Surrogate-model predictions for real and hypothetical materials (not calculations).

compound	space group	functional	second-order elastic constant C33 [GPa]
tetragonal Nd2MoO6	I4_1/acd, no. 142	ML-DFT (r2SCAN)	196
H4 La4 Mn2 N3 Sr1	R-3m, no. 166	ML-DFT (r2SCAN)	137
TlBSe3	C2/c	ML-r2SCAN+U	56
Bi25 Hf1 O49 V4	Cc, no. 9	ML-DFT (r2SCAN)	91
C2 Ca1 Co2 Mg1 N2 Rh3	Fmmm, no. 69	ML-DFT (r2SCAN)	345
B7 Ir1 Y3	Cmcm, no. 63	ML-DFT (r2SCAN)	389
Fe1 Sc2 Se6 V1	C2/c, no. 15	ML-r2SCAN+U	107
NbZnGe	I4/mmm	ML-DFT (r2SCAN)	264